Neural-network predictions for real and hypothetical materials

[ML-DFT (r2SCAN)] monoclinic SiTa4W [C2/m]: plasmonic quality −ε1/ε2 at 633 nm = 0.03
[ML-DFT (r2SCAN)] tetragonal Au5ZnHoYLa4 [P4/mmm]: plasmonic quality −ε1/ε2 at 633 nm = 0.42
[ML-DFT (r2SCAN)] tetragonal CuPtW [P4/nmm]: plasmonic quality −ε1/ε2 at 633 nm = 0.13
[ML-DFT (r2SCAN)] hexagonal Al12Pd7La2 [P-6]: plasmonic quality −ε1/ε2 at 633 nm = 0.09
[ML-DFT (r2SCAN)] IrCu7Zn4 [P-1]: plasmonic quality −ε1/ε2 at 633 nm = 0.70
[ML-DFT (r2SCAN)] cubic ordered Ba0.5Ca0.5In0.5Al0.5 [F-43m]: plasmonic quality −ε1/ε2 at 633 nm = 0.44
[ML-DFT (r2SCAN)] Sr2CaCu9 [R-3m]: plasmonic quality −ε1/ε2 at 633 nm = 0.97
[ML-DFT (r2SCAN)] W3Al [R-3m]: plasmonic quality −ε1/ε2 at 633 nm = 0.01
[ML-DFT (r2SCAN)] orthorhombic Al3Ta2Sn2 [C2221]: plasmonic quality −ε1/ε2 at 633 nm = 0.00
[ML-DFT (r2SCAN)] orthorhombic AlTiTa14 [Cmmm]: plasmonic quality −ε1/ε2 at 633 nm = 0.49
[ML-DFT (r2SCAN)] tetragonal CrBaN2 [P4/nmm]: plasmonic quality −ε1/ε2 at 633 nm = 0.03
[ML-DFT (r2SCAN)] rhombohedral Al2IrSr [R-3m]: plasmonic quality −ε1/ε2 at 633 nm = 0.43
[ML-DFT (r2SCAN)] tetragonal CuCrTe [P4/nmm]: plasmonic quality −ε1/ε2 at 633 nm = 0.04
[ML-DFT (r2SCAN)] ScCu6Ni6 [Immm]: plasmonic quality −ε1/ε2 at 633 nm = 0.36
[ML-DFT (r2SCAN)] tetragonal AgPdBaHf [P4mm]: plasmonic quality −ε1/ε2 at 633 nm = 0.22
[ML-DFT (r2SCAN)] orthorhombic Ir3Si2 [Pnma]: plasmonic quality −ε1/ε2 at 633 nm = 0.00